Neural-network predictions for possibly hypothetical materials (not calculations)

| formula | space group | method | m_h* (ab plane) [mₑ] |
|---|---|---|---|
| Cd₂IBrF₂ | P4mm, no. 99 | ML-r²SCAN+rVV10 | 0.78 |
| InBa₂SrSe₄Cl | I4/mcm, no. 140 | ML-r²SCAN+rVV10 | 1.15 |
| Y₈Mg₃Ti₂Cr₃O₂₄ | P3̄m1, no. 164 | ML-r²SCAN | 11.3 |
| CoSb₂O₄ | P4₂/m, no. 84 | ML-r²SCAN+U | 7.1 |